{"formula": "MnNp₂O₆", "sg": "P2₁", "case": "at 300 kelvin", "xc": "ML-r²SCAN+U", "κph [W/m-K]": 4}